# Predictions of a model fitted to DFT for possibly hypothetical materials (not first-principles results)

According to ML-r2SCAN+rVV10, BaHgSe$_{2}$ (space group Pmc2$_{1}$) has a bulk modulus B of 38 GPa.
At the ML-r2SCAN+rVV10 level, amorphous Ta51Ir32Hf17 oxide (remark: a learned potential made the glass) shows a tensile modulus of 97 GPa.
According to ML-r2SCAN+rVV10, a film of Na (110) [Im-3m] on ScTaO$_{4}$ (010) [P2/c] (remark: this method failed a lab check) has a work of separation (WoS) of 0.6 J m-2.
According to ML-r2SCAN meta-GGA, Cu$_{16}$Sc$_{6}$Si$_{7}$ (space group Fm-3m) has a bulk modulus B of 138 GPa.
At the ML-r2SCAN+rVV10 level, the (100) Bi$_{2}$Ga$_{9}$Mg$_{3}$ surface (space group Immm) shows a specific surface energy of 0.6 J m-2.
According to ML-RPBE, the (11-20) surface of TeLi4S4 (space group R3c) has a ΔE_C (RPBE) of 4.4 eV.
At the ML-r2SCAN with HSE06 band edges level, the point defect Pt$_{Ca}$ in Ca$_{2}$O$_{6}$PtZr (space group P2$_{1}$/c) (remark: further charges may be stable) shows a (+/0) level relative to the valence band maximum of 1.5 eV.
According to ML-r2SCAN+rVV10, CsTaW6S14 (space group P1) has a hole effective mass of 1.7 m_0.
According to ML-HSE06 hybrid DFT, IO$_{6}$RuSr$_{2}$ (space group Pmn2$_{1}$) has a predicted bandgap energy of 1.8 eV.
According to ML-r2SCAN+rVV10, a film of BeO (10-10) [P6$_{3}$mc] on Ru (10-10) [P6$_{3}$/mmc], fit 3 (remark: this method failed a lab check) has a work of separation (WoS) of 1.5 J m-2.
At the ML-r2SCAN meta-GGA level, crystalline NbRuN$_{2}$ deposited on a-ZrO$_{2}$ (remark: a learned potential made the glass; this method failed a lab check) shows a metal gate effective work function of 3.9 eV.
According to ML-r2SCAN meta-GGA, Ag4CrI5 (space group P4/n) has an optical dielectric constant calculated with r2SCAN of 5.2.